Surrogate-model predictions

formula	theory	remark	result
TaN (11-20) [P-6m2] on top of hexagonal Cd (0001)	surrogate r2SCAN+rVV10	-	work of separation per unit area 1.92 J/m²
Ni(001) on Zr-ended Zr2SnC(0001) (211 MAX structure)	surrogate r2SCAN+rVV10	this method has passed no lab check, and failed one on pairs that react	interface separation energy 4.85 J/m²
cubic SrMg (110) on top of cubic Mo3Si (110)	surrogate r2SCAN+rVV10	-	work of separation per unit area 2.28 J/m²
Pd2Si (11−21) covered by Pt3Sn (111)	surrogate r2SCAN+rVV10	this method has passed no lab check, and failed one on pairs that react	interface separation energy 3.02 J/m²